ML-r²SCAN predicts that amorphous 61.6SiO<sub>2</sub>-30.3TiO<sub>2</sub>-8.1Al<sub>2</sub>O<sub>3</sub> (mol%) (remark: a learned potential made the glass) has a zero-frequency dielectric constant of 6.7.

ML-r²SCAN predicts that amorphous Hf<sub>0.87</sub>Zr<sub>0.13</sub>O<sub>0.8</sub>N<sub>0.8</sub> (remark: a learned potential made the glass) has a zero-frequency dielectric constant of 26.

ML-r²SCAN gives amorphous Zr52Pt48 oxide (remark: a learned potential made the glass) a zero-frequency dielectric constant of 19.

ML-r²SCAN gives amorphous Sb<sub>18</sub>As<sub>4</sub>Se<sub>78</sub> (remark: a learned potential made the glass) a zero-frequency dielectric constant of 16.

ML-r²SCAN gives amorphous Sb<sub>25</sub>As<sub>19</sub>Si<sub>9</sub>Se<sub>47</sub> (remark: a learned potential made the glass) a zero-frequency dielectric constant of 16.

ML-r²SCAN gives amorphous Sn79As21 oxide (remark: a learned potential made the glass) a zero-frequency dielectric constant of 14.

ML-r²SCAN gives amorphous Hf53Ta41Ca6 oxide (remark: a learned potential made the glass) a zero-frequency dielectric constant of 18.

ML-r²SCAN gives amorphous P<sub>19</sub>In<sub>17</sub>S<sub>54</sub>Te<sub>10</sub> (remark: a learned potential made the glass) a zero-frequency dielectric constant of 14.

ML-r²SCAN gives amorphous Sb59W9Te32 (remark: a learned potential made the glass) a zero-frequency dielectric constant of 40.

ML-r²SCAN predicts that amorphous 74ZrO<sub>2</sub>-26MgO (mol%) (remark: a learned potential made the glass) has a zero-frequency dielectric constant of 21.

ML-r²SCAN gives amorphous Na<sub>43</sub>Sb<sub>29</sub>Se<sub>13</sub>S<sub>15</sub> (remark: a learned potential made the glass) a zero-frequency dielectric constant of 19.

ML-r²SCAN gives amorphous Ge<sub>13</sub>Te<sub>87</sub> (remark: a learned potential made the glass) a zero-frequency dielectric constant of 33.

ML-r²SCAN predicts that amorphous 42.4MgO-40ZnO-17.6In<sub>2</sub>O<sub>3</sub> (mol%) (remark: a learned potential made the glass) has a zero-frequency dielectric constant of 13.

ML-r²SCAN gives amorphous Ge<sub>18</sub>Zr<sub>11</sub>Te<sub>71</sub> (remark: a learned potential made the glass) a zero-frequency dielectric constant of 27.

ML-r²SCAN predicts that amorphous B oxynitride with 42% N (remark: a learned potential made the glass) has a zero-frequency dielectric constant of 4.4.

ML-r²SCAN gives amorphous Al<sub>81</sub>H<sub>19</sub> (2.329 g/cm3) (remark: a learned potential made the glass) a zero-frequency dielectric constant of 16.

ML-r²SCAN gives amorphous Si<sub>0.91</sub>Hf<sub>0.09</sub>O<sub>1.021</sub>N<sub>0.653</sub> (remark: a learned potential made the glass) a zero-frequency dielectric constant of 6.6.

ML-r²SCAN predicts that amorphous As<sub>28</sub>S<sub>37</sub>Se<sub>35</sub> (remark: a learned potential made the glass) has a zero-frequency dielectric constant of 9.

ML-r²SCAN predicts that amorphous 51.2SiO<sub>2</sub>-19Ga<sub>2</sub>O<sub>3</sub>-29.8SnO<sub>2</sub> (mol%) (remark: a learned potential made the glass) has a zero-frequency dielectric constant of 8.

ML-r²SCAN gives amorphous 90.1HfO<sub>2</sub>-4.7Ga<sub>2</sub>O<sub>3</sub>-5.2ZrO<sub>2</sub> (mol%) (remark: a learned potential made the glass) a zero-frequency dielectric constant of 19.

ML-r²SCAN gives amorphous Si<sub>0.52</sub>B<sub>0.48</sub>O<sub>0.755</sub>N<sub>0.67</sub> (remark: a learned potential made the glass) a zero-frequency dielectric constant of 5.0.

ML-r²SCAN gives amorphous Sc<sub>2</sub>O<sub>3</sub> (remark: a learned potential made the glass) a zero-frequency dielectric constant of 20.

ML-r²SCAN predicts that amorphous Al<sub>0.45</sub>Lu<sub>0.21</sub>Hf<sub>0.18</sub>Sr<sub>0.16</sub>O<sub>0.835</sub>N<sub>0.45</sub> (remark: a learned potential made the glass) has a zero-frequency dielectric constant of 14.

ML-r²SCAN gives amorphous Ge<sub>4</sub>S<sub>39</sub>Te<sub>57</sub> (remark: a learned potential made the glass) a zero-frequency dielectric constant of 24.

ML-r²SCAN predicts that amorphous 31.4In<sub>2</sub>O<sub>3</sub>-30.7SnO<sub>2</sub>-14.6Ga<sub>2</sub>O<sub>3</sub>-23.4ZnO (mol%) (remark: a learned potential made the glass) has a zero-frequency dielectric constant of 15.

ML-r²SCAN gives amorphous Sn36H18N26C20 at 2.725 g/cm³ (remark: a learned potential made the glass) a zero-frequency dielectric constant of 18.

ML-r²SCAN gives amorphous Te88Sn12 oxide (remark: a learned potential made the glass) a zero-frequency dielectric constant of 21.

ML-r²SCAN predicts that amorphous Al79Ta15Si6 oxynitride with 15% N (remark: a learned potential made the glass) has a zero-frequency dielectric constant of 10.

ML-r²SCAN gives amorphous 50.9HfO<sub>2</sub>-18.3In<sub>2</sub>O<sub>3</sub>-30.8ZnO (mol%) (remark: a learned potential made the glass) a zero-frequency dielectric constant of 17.

ML-r²SCAN gives amorphous 41.8Nb<sub>2</sub>O<sub>5</sub>-44SiO<sub>2</sub>-14.2TiO<sub>2</sub> (mol%) (remark: a learned potential made the glass) a zero-frequency dielectric constant of 14.

ML-r²SCAN predicts that amorphous 93.6ZrO<sub>2</sub>-6.4Ta<sub>2</sub>O<sub>5</sub> (mol%) (remark: a learned potential made the glass) has a zero-frequency dielectric constant of 24.

ML-r²SCAN predicts that amorphous 39.9Nb<sub>2</sub>O<sub>5</sub>-60.1HfO<sub>2</sub> (mol%) (remark: a learned potential made the glass) has a zero-frequency dielectric constant of 20.